Rough figures, taken from calculations and perturbed at random

HfZrO4 (space group Pc), Sr_Hf-W_Hf complex, an ordered alloy | approximate HSE06 | binding energy associated with Sr_Hf(-2) + W_Hf(+2) → Sr_Hf–W_Hf(0) 1.16 eV
4H-SiC, As at a Si site next to P substituting for Si | approximate HSE06 | binding energy (positive if they attract) (As_Si(+1) + P_Si(+1) + 2 e⁻ → As_Si–P_Si(0)) 0.54 eV
polar orthorhombic HfO2, Hf vacancy | approximate HSE06 (remark: the host may rearrange around v_Hf(-1); v_Hf can rearrange into a lower defect) | energy of the -1/-2 transition above the valence band top 1.79 eV
GeO2 (space group P3121), interstitial Be atoms, q = +2, α-quartz | approximate r2SCAN | rate-limiting migration barrier (along [0 0 1]) 0.03 eV
wurtzite GaN (space group P63mc), interstitial Be atom adjacent to a single As atom replacing N | approximate HSE06 (remark: the host may rearrange around As_N–Be_i(0)) | binding energy at E_F = the conduction band's bottom 0.49 eV
corundum (Al2O3), Ge_Al substitution next to a Ge_Al substitution | approximate HSE06 (remark: some electrons of Ge_Al–Ge_Al(-4) may be the host's own) | -2/-4 charge-state transition energy above the VBM 7.37 eV
α-quartz SiO2, Ge_Si-V_O complex | approximate HSE06 (remark: the host may rearrange around Ge_Si–v_O(-2)) | thermodynamic charge transition level (-1/-2) from the valence band 7.74 eV
beta-Ga2O3 (space group C2/m), Ge on Ga's site next to interstitial H | approximate HSE06 | charge-conserving binding energy for Ge_Ga(+1) + H_i(+1) + 2 e⁻ → Ge_Ga–H_i(0) 0.79 eV